{"formula": "MgZn2CdTe4", "sg": "R3m", "case": "Zn migration by the vacancy mechanism, charge: 2, path: the easiest", "xc": "ML-HSE06 on a learned potential's paths", "diffusion energy barrier [eV]": 1.1}